Estimates for ideal, clean interfaces

## SrCO<sub>3</sub>(001) with a Ru<sub>4</sub>Si<sub>3</sub>(010) overlayer
estimated r²SCAN+rVV10 results
remark: this method failed a lab check: work of separation
work of separation: 0.52 J/m²

## Pmmn Cu3Al(100) on Pnma TiSi(110)
estimated r²SCAN+rVV10 results
work of separation: 2.55 J/m²